Estimates from a network trained on simulations for known or invented materials:

Compound; Symmetry; Method; Hole effective mass [m_e]
tetragonal C14H12Br2MnN2Te4; P-42m, no. 111; ML-r²SCAN+rVV10; 5